Estimated by a model fitted to DFT

1. NiTe2 (0001)/Sr3Ti2O7 (001) interface: surrogate r2SCAN+rVV10 (remark: this method failed a lab check: work of separation) work of separation W_sep 0.38 J/m2
2. AuZn (111)/Pd3S (001) interface: surrogate r2SCAN+rVV10 work of separation W_sep 2.85 J/m2
3. Cs2TeCl6 (111)/SbI3 (0001) interface: surrogate r2SCAN+rVV10 work of separation W_sep 0.19 J/m2
4. Ru (0001)/NiSi (011) stack: surrogate r2SCAN+rVV10 (remark: this method has passed no lab check, and failed one on pairs that react) work of separation W_sep 4.37 J/m2
5. P63/mmc Lu(0001) on R32 Ni3S2(21-31): surrogate r2SCAN+rVV10 work of separation W_sep 3.43 J/m2
6. YPo (100)/SrTiO3 (100) interface: surrogate r2SCAN+rVV10 (remark: this method failed a lab check: work of separation) work of separation W_sep 1.19 J/m2
7. Al (100)/ScSi (111) interface: surrogate r2SCAN+rVV10 work of separation W_sep 1.91 J/m2
8. NiAl (110)/V3Sb (110) interface: surrogate r2SCAN+rVV10 work of separation W_sep 4.39 J/m2
9. LaPt2 (100)/TbMg (110) interface: surrogate r2SCAN+rVV10 work of separation W_sep 2.57 J/m2
10. Fm-3m CoO(100) on P63/mmc MoTe2(0001): surrogate r2SCAN+rVV10 work of separation W_sep 0.63 J/m2
11. hexagonal MoS2 (0001)/AlInN2 (010) [wurtzite (10-10)] interface: surrogate r2SCAN+rVV10 work of separation W_sep 0.65 J/m2
12. VRh3 (100)/Ba3TiS5 (001) interface: surrogate r2SCAN+rVV10 (remark: this method failed a lab check: work of separation) work of separation W_sep 1.51 J/m2